Predictions of a model fitted to DFT for known or invented materials

ML-DFT-r2SCAN predicts that SrNi$_5$ [P6/mmm, No. 191] has an intrinsic resistivity at 300 K of 13.4 μΩ·cm. ML-DD-RSH-CAM gives a S vacancy (V$_\text{S}$) in Dy$_3$CoAlS$_7$ [P2$_1$, No. 4] (remark: further charges may be stable; 4f levels left out) a (0/−) CTL above the VBM of 2.77 eV. ML-r2SCAN+rVV10 gives Ni$_3$Si(100)/SiGe(110) (remark: this method failed a lab check) a work per unit area to separate the interface into two free surfaces of 4.19 J/m². ML-r2SCAN with HSE06's shift predicts that amorphous As31S26P12Te31 (remark: a learned potential made the glass; this method failed a lab check) has an estimated E$_g$ (Tauc) of 0.97 eV. ML-r2SCAN+rVV10 predicts that the W(110)–ML Bi$_2$Se$_3$ interface has an unrelaxed work of separation W$_{sep}$ of 4.90 J/m². ML-r2SCAN+rVV10 with HSE06 band edges gives the Ga$_2$AsP(100) [zincblende (110)]/HgCdO$_2$(11$\bar{1}$) heterointerface a VBO (Ga$_2$AsP − HgCdO$_2$) of 1.53 eV. ML-DFT-r2SCAN gives Mn$_2$Ni$_9$As [P4/mmm, No. 123] an estimated bandgap energy of 0.00 eV. ML-DFT-r2SCAN predicts that ordered In$_{0.375}$Al$_{0.625}$ [P4/mmm, No. 123] has a plasma energy ħω_p of 9.80 eV. ML-r2SCAN+rVV10 predicts that ordered Mg$_{0.5}$Cd$_{0.5}$Se [I$\bar{4}$2d, No. 122] (temperature: 300) has a directionally averaged lattice thermal conductivity κ$_l$ at 300 K for a monoisotopic composition (Peierls–Boltzmann equation, r2SCAN) of 5.7 W m-1 K-1. ML-HSE06 + SOC gives In0.6875Al0.3125As0.25P0.75/In0.1875Al0.625Ga0.1875As0.4375Sb0.5625 on InP(001) (remark: this method failed a lab check) a VBO (In$_{0.6875}$Al$_{0.3125}$As$_{0.25}$P$_{0.75}$ − In$_{0.1875}$Al$_{0.625}$Ga$_{0.1875}$As$_{0.4375}$Sb$_{0.5625}$) of -0.70 eV. ML-r2SCAN+rVV10 gives the (010) facet of La$_6$Ge$_2$MgTe$_3$ [Pm, No. 6] a surface formation energy of 0.81 J/m². ML-r2SCAN+rVV10 predicts that the (210) facet of potassium chromium trifluoride [Pnma, No. 62] has a surface formation energy of 0.53 J/m².